## PtGeS4 [C2/m]
ML-r2SCAN and r2SCAN+rVV10 results
optical permittivity ε_opt: 10